Machine-learning estimates, not calculations

formula & method & remark & work of separation [J/m²] \\
\hline
TiRu(100)/ZrIr$_3$(100) interface & estimated r2SCAN+rVV10 & - & 6.09 \\
Ta$_2$Ni(211)/InGaAs$_2$(112) [zincblende (110)] interface & estimated r2SCAN+rVV10 & this method failed a lab check: work of separation & 2.71 \\
Rb$_2$PtC$_2$(10$\bar{1}$0)/YN(100) interface & estimated r2SCAN+rVV10 & - & 0.24 \\
Fe$_3$Al(111)/Lu(0001) interface & estimated r2SCAN+rVV10 & - & 3.49 \\
Pnma LaRhO3(100) on Fm-3m BaO(100) & estimated r2SCAN+rVV10 & - & 0.82 \\
Nb$_3$Ge(110)/Ge(110) interface & estimated r2SCAN+rVV10 & this method failed a lab check: work of separation & 3.75 \\
MgB$_7$(011)/Ba$_2$PbO$_4$(110) interface & estimated r2SCAN+rVV10 & - & 2.87 \\
CuGaO$_2$(01$\bar{1}$2)/AgCoO$_2$(10$\bar{1}$0) interface & estimated r2SCAN+rVV10 & - & 1.31 \\
R-3m Sb(0001) on R-3m Bi3Se4(0001) & estimated r2SCAN+rVV10 & - & 0.39 \\
Pnma Pt3Ge2(100) on Pnma Ni2Si(100) & estimated r2SCAN+rVV10 & - & 3.6 \\
Re(0001)/AgAlTe$_2$(101) interface & estimated r2SCAN+rVV10 & this method failed a lab check: work of separation & 2.14 \\
BaZnF$_4$(010)/LiI(110) interface & estimated r2SCAN+rVV10 & - & 0.64 \\
Fe$_3$O$_4$(100)/YPd$_3$(110) interface & estimated r2SCAN+rVV10 & - & 2.34 \\
VB(111) (CrB structure)–Pb(111) interface & estimated r2SCAN+rVV10 & this method has passed no lab check, and failed one on pairs that react & 1.72 \\
WC(10$\bar{1}$0)/RbAgO(110) interface & estimated r2SCAN+rVV10 & this method failed a lab check: work of separation & 0.61 \\
cubic HfMo₂(110)/rhombohedral RbLaS₂(0001) stack & estimated r2SCAN+rVV10 & this method failed a lab check: work of separation & 0.45 \\
WN(10$\bar{1}$0)/FeP$_2$(001) interface & estimated r2SCAN+rVV10 & this method failed a lab check: work of separation & 2.1 \\
LaMg(100)/CaF$_2$(110) interface & estimated r2SCAN+rVV10 & this method failed a lab check: work of separation & 0.64 \\
Zr$_3$Si(100)/Lu(10$\bar{1}$0) interface & estimated r2SCAN+rVV10 & - & 3.02 \\
I4/mmm SrGa4(101) on Pnma Ru2Si(100) & estimated r2SCAN+rVV10 & - & 3.72 \\
cubic TmNiSb(100)/rhombohedral lithium cobalt oxide (101̄4) stack & estimated r2SCAN+rVV10 & - & 1.85 \\
HfTe$_3$(001)/Ba$_3$As$_2$O$_8$(01$\bar{1}$2) interface & estimated r2SCAN+rVV10 & this method failed a lab check: work of separation & 0.38 \\
NbAs(001)/NiSi(001) interface & estimated r2SCAN+rVV10 & - & 4.27 \\
P63/mmc Ti(0001) on Cmc21 Si2N2O(010) & estimated r2SCAN+rVV10 & this method failed a lab check: work of separation & 3.53 \\